Machine-learned estimates follow: all values approximate what the named method would give, and none is a calculation or measurement. Some random noise has been added.

System: one Zn atom adsorbed on the sheet and Br on the S sublattice on neighbouring sites in 1L-MoS₂ (remark: all defects neutral); functional: ML-DFT-HSE06; pairwise binding energy: 2.3 eV.
Entry for TiN(001) in contact with SiO₂(0001) (quartz type) across an interface containing a sheet density of 1.1e15 N atoms per cm² (remark: this method failed a lab check: a work of adhesion's change between two substrates): ML-r²SCAN+rVV10 relaxed work of separation = 0.4 J m-2.
The ML-r²SCAN+rVV10 value of the relaxed work of adhesion for an interface holding 1.81 ML of S between Sr(001) and CrB-type YSi(010) (remark: this method has passed no lab check, and failed one on pairs that react) is 0.6 J m-2.
Method: ML-r²SCAN+rVV10; property: relaxed work of separation; structure: Cr(110) on TaN-terminated TaN(112̄1) (ε-TaN type) with 0.83 ML of P where the two meet (remark: this method has passed no lab check, and failed one on pairs that react); value: 2.07 J m-2.
For an interstitial Co atom bound to a vacant site bordered by one Al in substitutional positions in diamond cubic Si (Fd-3m), the interstitial binding energy (relative to the existing neutral cluster and a distant neutral interstitial, positive if bound) expected from ML-DFT-HSE06 is 3.08 eV.
The ML-DFT-r2SCAN prediction for the segregation energy (best interface site versus semiconductor bulk, negative values favour pile-up) of the Te-on-Si substitution at the interface between Hf₀.₇Al₀.₃O₁.₅₉N₀.₁₈ and SiGe(100) (remark: an idealized interface; a learned potential made the glass) is about -1.11 eV.
The short answer is that the ML-DFT-r2SCAN segregation energy (best interface site versus semiconductor bulk, negative values favour pile-up) for Sn on a host lattice site at the interface of IrSn₂ on Si(110) (remark: an idealized interface) is about -0.5 eV.
ML-DFT-r2SCAN | the La(001)-on-wurtzite-type GaN(112̄0) interface carrying 7.9 atoms of C per square nanometre (remark: not checked against measurements) | relaxed separation energy per unit area | about 1.0 J m-2
The ML-DFT-HSE06 number for the pairing energy for neutral defects (positive = bound) of a Te–N defect pair (Te_Ge–Nᵢ) in α-Ge is about 1.1 eV.
